Values estimated by a neural network for materials that may not exist

crystal, symmetry, method, unscreened free-carrier plasma energy ħω_p [eV]
PdZn2, Fd-3m, ML-r²SCAN, 5.5
Ba7P3N, Cmcm, ML-r2SCAN+rVV10, 1.3
tetragonal Ti3Pd12Cd, "P4/mmm, #123", ML-r²SCAN, 3.1
cubic Mo6Ni16Si7, "Fm-3m, #225", ML-r²SCAN, 1.9
hexagonal YAg6V4, "P-6m2, #187", ML-r²SCAN, 2.7
orthorhombic Au5Rh6In, "Cmmm, #65", ML-r²SCAN, 4.5
CaHfAu2, P4/mmm, ML-r²SCAN, 4.7
CuAu6In, Amm2, ML-r²SCAN, 7.5
ScMg16Ti12, I-43m, ML-r²SCAN, 1.6
monoclinic In3HfGeSi7, "Pm, #6", ML-r²SCAN, 3.5
rhombohedral MgAgPt4Zn2, "R-3m, #166", ML-r²SCAN, 6.5
rhombohedral Co3NiAlSi3, "R3, #146", ML-r²SCAN, 1.3